At the ML-r²SCAN+rVV10 level, amorphous Si₀.₅₁B₀.₄₉O₀.₄₈N₀.₈₅ (remark: a learned potential made the glass) shows a density of 2.46 g/cm³.
At the ML-r2SCAN level, amorphous Cu₄₃Co₃₄Nb₂₃ (remark: a learned potential made the glass; the modulus is about 15% above a fully relaxed glass's) shows a Young modulus of 124 GPa.
At the ML-r²SCAN+rVV10 level, amorphous Ta65Cu22Ti13 oxide (remark: a learned potential made the glass) shows a Young modulus of 93 GPa.
At the ML-HSE06 level, LiNH₃Cl (#36) shows a predicted band-gap energy of 6.64 eV.
At the ML-r²SCAN+rVV10 level, InMg₂AsO₆ (#146) shows a predicted band-gap energy of 3.19 eV.
At the ML-r²SCAN+rVV10 level, BL GaSiSe₃ (remark: this method failed a lab check) shows an interfacial work of separation of 0.256 J/m².
At the ML-r²SCANh level, PuNa₂Se₂S (#12) shows a high-frequency dielectric constant of 5.98.
According to ML-r2SCAN, Y5Sc3 (P4mm) has a bulk modulus B of 43.7 GPa.